Rough figures, taken from calculations and perturbed at random.

Using approximate PBE0, we find that the transition level above valence band (-1/-3) for Va(Ga)–Va(O) in monoclinic Ga2O3 (remark: v_Ga–v_O can rearrange into a lower defect; at or just beyond a band edge in HSE06) is 4.25 eV.
For monolayer MoSi2N4 on AuAl2(111) (remark: this method failed a lab check: a barrier's change between two contacts, against spectra), we find the approximate r2SCAN+rVV10 with HSE06 band edges hole barrier to be about 2.5 eV.
Within the approximate r²SCAN approximation, the solute-vacancy binding energy (positive if they attract) for Si migration by the vacancy mechanism in Nb (Im-3m, bcc, on Nb's site, paired with a vacancy of Nb) takes the value about 0.58 eV.
The entry for titanium hopping between interstitial positions in wurtzite BeO (q=+4) (remark: In r2SCAN another form that isn't compact lies up to 0.1 eV below the one that the barrier counts from) records the approximate HSE migration barrier (within the (0 0 1) plane) as about 1.46 eV.
Using approximate PBE0, we find that the transition level above valence band (0/-1) for C(N)–C(Si) in β-Si3N4 is 3.03 eV.
Within approximate r²SCAN, the transition level above valence band (+1/0) for Sc on Si's site next to Si on C's site in 4H-SiC (P63mc) comes to about 0.5 eV.
The short answer is that the approximate HSE migration barrier (in all three dimensions) for titanium hopping between interstitial positions in diamond-cubic Si (q=+1, unpaired electrons: 3) is about 1.77 eV.
For the segregation energy per defect for the Cu Σ13(510) GB (structure 2) with one O interstitial at site 2, the approximate r2SCAN (VASP, on a learned potential's structure, cutoff ev: 450, mesh ang: 32) value is -1.1 eV.
Based on approximate r2SCAN (VASP, relaxed), the segregation energy from the bulk for substitutional Se on Si site 2 (3 Ge and 1 Si neighbors) in layer 4 of the a-Ti0.33(Si,Ge)0.67/Si0.5Ge0.5 interface (sample 4) is estimated at -0.30 eV.
The table lists the approximate HSE binding energy (positive if they attract) (Fermi level at mid-gap) for Al on Si's site next to Sn on Si's site in diamond cubic Si (Fd-3m) as about -0.04 eV.
System: S_Si at the a-Ti0.50Si0.50/Si contact (sample 14, plane 2, site 2, neighbours: 2 Ti, 3 Si); functional: approximate HSE06 + spin-orbit coupling; shift of the electron barrier: 0.55 eV.
